In place of calculations or measurements, all entries below give a machine-learned model's estimate of what the named method would yield. Some random noise has been added.

The entry for the Nb(110)/CuAl2-type Ta2B(101) junction incorporating 6.9e14 atoms/cm² of N (remark: this method has passed no lab check, and failed one on pairs that react) records the ML-predicted r2SCAN+rVV10 relaxed separation work as 4.11 J/m2.
For Pt(111) on IrO2(110) (rutile structure) with 6.3e14 atoms/cm² of Cl between them (remark: this method has passed no lab check, and failed one on pairs that react), we find the ML-predicted r2SCAN+rVV10 relaxed interfacial work of separation to be about 1.3 J/m².
Based on ML-predicted r2SCAN+rVV10, the relaxed adhesion energy (work per area to split the interface, minimized over which surface keeps the impurity) for fluorite-type NiSi2(111) covered first with S impurities at 7.0e14 cm⁻² and then with TiAl(101) (remark: this method has passed no lab check, and failed one on pairs that react) is estimated at about 0.5 J/m².
The ML-predicted r2SCAN+rVV10 result for the relaxed work of adhesion of aluminium diboride-type MgB2(10-11) coated with Al(001), with 13.3 atoms/nm² of O at the boundary (remark: this method has passed no lab check, and failed one on pairs that react) is 0.90 J/m².
ML-predicted r2SCAN | Rh(111) on Si-ended X1 oxyorthosilicate-type La2SiO5(010) with S at a coverage of 0.40 ML where the two meet (remark: not checked against measurements) | separation energy per unit area (after relaxation, impurity kept on the side that minimizes the energy) | 0.1 J/m²
As for an interface holding N at a coverage of 1/2 ML between Co(0001) and rutile-type TiO2(100) (remark: this method failed a lab check: a work of adhesion's change between two substrates), the interfacial work of separation with ML-predicted r2SCAN+rVV10 comes out at 0.4 J/m2.
[ML-predicted r2SCAN+rVV10] The work of separation (relaxed separated slabs minus the joined interface, per unit area, with the impurity on its preferred side) for Au(001) on Si-ended CoSi(111) (FeSi structure) with H impurities at 9.8e14 cm⁻² between them (remark: this method has passed no lab check, and failed one on pairs that react) is about 1.4 J/m².
For an interface holding O at an areal density of 4.0 nm^-2 between In(101) and Ta-ended TaB2(0001) (aluminium diboride structure) (remark: not checked against measurements), the separation energy per unit area (after relaxation, impurity kept on the side that minimizes the energy) expected from ML-predicted r2SCAN is 1.5 J/m2.
The relaxed film-substrate work of separation that ML-predicted r2SCAN assigns to the NiAl(110)/TiB(101) (FeB structure) stack with 0.58 ML of B between the layers (remark: not checked against measurements) is about 2.94 J/m².
Here the relaxed work of separation for wurtzite-type ZnO(10-10) covered first with C at a dose of 3.0e14 cm^-2 and then with Os(0001) (remark: this method failed a lab check: a work of adhesion's change between two substrates) is given by ML-predicted r2SCAN+rVV10 as 2.0 J/m².
ML-predicted r2SCAN+rVV10 predicts the work of separation (relaxed, with the impurity staying on whichever surface gives the lower energy) for Al(001) on C49-type HfSi2(111) with 5.3 atoms/nm² of C where the two meet (remark: this method has passed no lab check, and failed one on pairs that react) to be 1.7 J/m2.
ML-predicted r2SCAN puts the interfacial work of separation for the interface between Cd(0001) and matlockite-type LaOBr(001) containing B at a dose of 7.0e14 cm^-2 (remark: not checked against measurements) at 0.2 J/m2.
The ML-predicted r2SCAN data give the film-substrate work of separation (including relaxation, with the impurity remaining on the surface where it is more stable) for the Na(110)/rhombohedral perovskite-type LaAlO3(10-10) junction incorporating Zr at an areal density of 11.4 nm^-2 (remark: not checked against measurements) as 1.2 J/m².
